{"formula": "ScSbCl6", "sg": "C2, monoclinic", "case": "(20-1) face", "xc": "ML-r2SCAN+rVV10", "surface energy σ [J m-2]": 0.16}
{"formula": "Ta3Ti electrode on amorphous HfO2, with 7 O/nm² at the interface", "xc": "ML-r²SCAN", "remark": "a learned potential made the glass", "unrelaxed work of separation [J m-2]": 3.06}
{"formula": "Rb2Mn3RuF12", "sg": "C2/m, monoclinic", "xc": "ML-r2SCAN+U", "predicted E_g [eV]": 0.57}
{"formula": "CaHgSc", "sg": "P63mc, hexagonal", "case": "interstitial Ca (Ca_i) diffusion, path: the easiest", "xc": "ML-r2SCAN on a learned potential's paths", "migration barrier [eV]": 0.23}